Output of a DFT surrogate for real and hypothetical materials:

formula	theory	remark	electron barrier height [eV]
Ho(101̄0)/Ba₃MgNb₂O₉(011̄1) interface	ML-r2SCAN+rVV10 with HSE06 band edges	this method failed a lab check; 4f levels left out	0.17
SrHg(100)/SnF₃(100) interface	ML-r2SCAN+rVV10 with HSE06 band edges	this method failed a lab check	0.37
PtSi(101)/MgO(100) interface	ML-r2SCAN+rVV10 with HSE06 band edges	this method failed a lab check	3.67
Pnma Ni2Si(101) on Fm-3m MgO(100), fit 2	ML-r2SCAN+rVV10 with HSE06 band edges	this method failed a lab check	3.40
Ta₂Se₃(101̄)/NaBr(100) interface	ML-r2SCAN+rVV10 with HSE06 band edges	this method failed a lab check	2.81
Mo(111)/Se(101̄0) interface	ML-r2SCAN+rVV10 with HSE06 band edges	this method failed a lab check	1.11
FeAl₃Si₂(001)/CaSe(100) interface	ML-r2SCAN+rVV10 with HSE06 band edges	this method failed a lab check	0.68
Ru(101̄1)/YScO₃(001) interface	ML-r2SCAN+rVV10 with HSE06 band edges	this method failed a lab check	3.03
Pm-3m TiRe(110) on Cmc21 BaZnF4(010)	ML-r2SCAN+rVV10 with HSE06 band edges	this method failed a lab check	1.05
MgB₂(101̄1)/ZnSe(110) interface	ML-r2SCAN+rVV10 with HSE06 band edges	this method failed a lab check	0.66
NbGa₃(101)/MgWO₄(010) interface	ML-r2SCAN+rVV10 with HSE06 band edges	this method failed a lab check	0.39
AlB₂(0001)/SrSnO₃(001) interface, coincidence cell 2	ML-r2SCAN+rVV10 with HSE06 band edges	this method failed a lab check	-0.16
Fm-3m Cu(100) on I-42m Cu2CdSnTe4(001)	ML-r2SCAN+rVV10 with HSE06 band edges	this method failed a lab check	0.15
Hf₂Te(001)/SrZnF₄(101) interface	ML-r2SCAN+rVV10 with HSE06 band edges	this method failed a lab check	1.23
CuTe(001)/Bi₂Te₃(0001) interface	ML-r2SCAN+rVV10 with HSE06 band edges	this method failed a lab check	-0.35
P42/mnm MoO2(101) on F-43m ZnSe(110)	ML-r2SCAN+rVV10 with HSE06 band edges	this method failed a lab check	0.79
Ag(111)/ThCl₄(001) interface	ML-r2SCAN+rVV10 with HSE06 band edges	this method failed a lab check	1.10
Al(110)/LaTaO₄(001) interface	ML-r2SCAN+rVV10 with HSE06 band edges	this method failed a lab check	0.65
NiS(112̄0)/PrOBr(001) interface	ML-r2SCAN+rVV10 with HSE06 band edges	this method failed a lab check; 4f levels left out	3.03
Cu₃Sn(021)/Pb₂ZrTiO₆(110) [perovskite (100)] interface	ML-r2SCAN+rVV10 with HSE06 band edges	this method failed a lab check	1.05
SrPd₅(101̄0)/RbLaS₂(101̄4) interface	ML-r2SCAN+rVV10 with HSE06 band edges	this method failed a lab check	1.36
NiB(010)/SiC(110) [F4̄3m] interface	ML-r2SCAN+rVV10 with HSE06 band edges	this method failed a lab check	0.71
NiSb(101̄1)/hexagonal GaN(101̄0) interface	ML-r2SCAN+rVV10 with HSE06 band edges	this method failed a lab check	1.30
LiGa(110)/K₃Sb(101̄0) interface, coincidence cell 2	ML-r2SCAN+rVV10 with HSE06 band edges	this method failed a lab check	0.20